At the ML-r²SCAN+rVV10 with HSE06 band edges level, Fm-3m SrCl2(111) on Pbca PdS2(001) shows a ΔEv (film relative to the substrate) of -2.7 eV.
At the ML-HSE06 on a learned potential's paths level, Mg diffusion via vacancies in orthorhombic Ba2Mg5Se4S3 in Pnma (ion charge: 2, path: the easiest) shows a migration barrier of 1.0 eV.
At the ML-DFT-HSE06 level, an I vacancy (V_{I}) in tetragonal K2SeI6 in P4/mnc (remark: further charges may be stable) shows a transition level ε(+/0) measured from the VBM of 1.1 eV.
According to ML-r²SCAN+rVV10, monoclinic RbNiCeTe3 in P21/m has an estimated bandgap of 0.0 eV.
According to ML-DFT-PBEsol, cubic Tc2B3Sb3O12 in Pa-3 has an estimated bandgap of 1.5 eV.
According to ML-r²SCAN+rVV10, monolayer MoSi2N4 on Ti3C2Cl2 has a work of adhesion W_adh for rigid separation of 0.3 J/m^2.
At the ML-DFT-r2SCAN level, orthorhombic CaMgSn5 in Cmmm shows a ρ(300 K) of 29 μΩ-cm.
According to ML-r²SCAN with HSE06 band edges, a film of YIn on diamond (100) (remark: this method failed a lab check) has a Schottky barrier height for electrons of 4.4 eV.
At the ML-r²SCAN+U level, orthorhombic CaYFe2O6 in Pmn21 shows a formation energy from the elements of -2.6 eV per atom.
At the ML-DFT-r2SCAN level, amorphous Si30Se70 (remark: a learned potential made the glass) shows a static dielectric constant of 5.7.
At the ML-DFT-r2SCAN level, cubic Ra2AlNbO6 in Fm-3m shows an ion-clamped dielectric constant (r²SCAN) of 4.7.
According to ML-DFT-r2SCAN, melt-quenched amorphous (HfO2)0.667(Al2O3)0.213(B2O3)0.12 (remark: a learned potential made the glass) has a static dielectric constant of 13.
According to ML-DFT-r2SCAN, a neutral Ba vacancy (V_{Ba}) in tetragonal Ba3Ga3NiPt4 in P4mm (barium-rich environment) has an E_form of 2.6 eV.
At the ML-r²SCAN+rVV10 with HSE06 band edges level, Pnma NaMgF3(010) on P63/mmc WSe2(0001) shows a ΔEv (film relative to the substrate) of -4.5 eV.
At the ML-r²SCAN+U level, tetragonal Ca5Zn4V6O24 in I4122 (at T = 300 K) shows a lattice thermal conductivity without isotope scattering of 2.2 W/(m K).
According to ML-r²SCAN+rVV10, P63/mmc CuS(0001) on C2/c Lu2SiO5(20-1) (remark: this method failed a lab check) has a work of separation of 0.9 J/m^2.